Estimated by a model fitted to DFT

With estimated r2SCAN+rVV10, we obtain for PtSe2(0001) (P-3m1) with a MnIr(112) (P4/mmm) overlayer a work of separation of 1.6 J/m².